Output of a DFT surrogate for real and hypothetical materials (not calculations):

| crystal | space group | method | remark | result |
|---|---|---|---|---|
| Ga3Li3S4Te2 | I-42d, No. 122 | ML-r2SCAN meta-GGA | - | energy of formation -1.01 eV per atom |
| 1L-SnO contacted by Rh(100) | - | ML-r2SCAN+rVV10 with HSE06 band edges | this method failed a lab check | electron barrier 2.08 eV |
| (010)-oriented B3Fe6NiPd8Si2 surface | Ibam, No. 72 | ML-RPBE | - | adsorption energy of OH by RPBE 0.01 eV |
| BaNiO3(10-10)/BiTaO4(010) | - | ML-r2SCAN+rVV10 | this method failed a lab check | work of separation 0.85 J/m² |